Machine-learning estimates, not calculations

{"compound": "wurtzite ZnO", "system": "Li at an interstitial site next to the V_O defect", "method": "ML-HSE06", "remark": "shallow levels aren't counted", "ε(+3/+1) referenced to the valence band edge [eV]": 1.14}
{"compound": "α-quartz GeO2", "space_group": "P3121", "system": "nearest-neighbor pair of substitutional nitrogen on the oxygen sublattice and cadmium on the germanium site", "method": "estimated HSE06", "remark": "shallow levels aren't counted", "+3/+2 ionization level above the VBM [eV]": 0.73}
{"compound": "polar orthorhombic HfO2", "space_group": "Pca21", "system": "F_O-Mo_Hf complex", "method": "ML-predicted HSE06", "remark": "shallow levels aren't counted", "0/-2 level, VBM-referenced [eV]": 4.94}
{"compound": "4H-SiC", "system": "C on Si's site next to Ti on C's site", "method": "ML-estimated HSE06", "binding energy of the +2 complex [eV]": 2.27}
{"compound": "A-La2O3", "system": "C_O-Be_i complex", "method": "estimated HSE06", "binding energy of the complex formed via C_O(0) + Be_i(+2) → C_O–Be_i(+2) [eV]": 0.93}
{"compound": "monoclinic ZrO2", "system": "complex of Hf replacing a Zr atom and substitutional In on the Zr sublattice", "method": "estimated HSE06", "remark": "shallow levels aren't counted", "charge transition level (0/-1) below the conduction band minimum [eV]": 4.64}
{"compound": "GaSb-I", "system": "sodium substituting for gallium paired with a vanadium interstitial defect", "method": "surrogate HSE", "pair binding energy (isolated defects minus complex) for neutral pair from neutral constituents [eV]": 1.31}
{"compound": "Si2N2O", "space_group": "Cmc21", "system": "interstitially diffusing Ti in the +1 charge state, orthorhombic", "method": "ML-r2SCAN", "long-range migration barrier [eV]": 0.73}
{"compound": "cubic BN", "system": "Si on the B site next to Ti substituting for B", "method": "surrogate HSE06", "remark": "shallow levels aren't counted", "+2/+1 charge-state transition energy above the VBM [eV]": 2.91}
{"compound": "zinc-blende GaAs", "system": "Al atom occupying a Ga site beside substitutional Ag on the Ga sublattice", "method": "ML-HSE06", "remark": "shallow levels aren't counted", "location of ε(-1/-2) above the valence band edge [eV]": 0.58}
{"compound": "diamond-cubic Ge", "space_group": "Fd-3m", "system": "complex of carbon on the germanium site and substitutional zinc on the germanium sublattice", "method": "ML-HSE06", "binding energy for E_F pinned at the conduction band's bottom [eV]": 0.4}
{"compound": "Hf0.5Zr0.5O2 in hafnia's polar orthorhombic form, with Hf and Zr in alternate (001) planes", "system": "Mg_Hf-P_O pair", "method": "ML-HSE06", "binding energy (positive if they attract) (Mg_Hf(-2) + P_O(+3) → Mg_Hf–P_O(+1)) [eV]": 2.26}